Properties predicted by machine learning for known or invented materials (not calculations).

an ML model of a dielectric-dependent hybrid + SOC run on β-Al0.75Ga1.25O3/β-Al0.25In0.25Ga1.5O3 heterojunction, pseudomorphic on β-In0.25Ga1.75O3(−201) (remark: this method failed a lab check) finished: hole barrier from the first layer into the second = -0.14 eV